{"compound": "Zr3Te4", "space_group": "Cmmm", "system": "(010) surface", "method": "ML-r²SCAN", "work function [eV]": 3.99}
{"compound": "C3H6K2N10O4", "space_group": "#2", "method": "ML-HSE06", "static dielectric constant κ": 4.84}
{"compound": "Mn2BiSb", "space_group": "Pmmn", "method": "ML-r²SCAN", "remark": "without LO-TO splitting", "highest phonon wavenumber at q = 0 (without LO–TO splitting) [1/cm]": 198}
{"compound": "amorphous BSiOxNy (B:Si = 66:34, O:N = 75:25)", "method": "ML-r2SCAN+rVV10", "remark": "a learned potential made the glass", "Young's modulus [GPa]": 59}
{"compound": "F6RaZr", "space_group": "#148", "system": "Zr_Ra center, in the growth limit that most favours this defect", "method": "ML-r2SCAN with HSE06 band edges", "remark": "further charges may be stable", "defect formation energy E^f for a mid-gap Fermi level [eV]": -2.01}
{"compound": "In0.125Ga0.875As0.25Sb0.75/In0.0625Al0.9375As0.375Sb0.625 on GaSb(001)", "method": "ML-HSE06 + spin-orbit coupling", "remark": "this method failed a lab check", "hole barrier from In0.125Ga0.875As0.25Sb0.75 into In0.0625Al0.9375As0.375Sb0.625 [eV]": 0.47}
{"compound": "Fe3Al2Ga4", "space_group": "Immm", "method": "ML-r²SCAN", "remark": "without LO-TO splitting", "highest phonon wavenumber at q = 0 (without LO–TO splitting) [1/cm]": 354}
{"compound": "AlCo12Ir15Mo2Si3", "space_group": "#3", "method": "ML-r²SCAN", "ρ(300 K) [μΩ-cm]": 60}